Estimates for ideal, clean interfaces

{"formula": "WS2(0001) (P6_3/mmc)/AgI(111)B (F-43m)", "xc": "ML-estimated r²SCAN+rVV10", "separation work [J/m^2]": 0.21}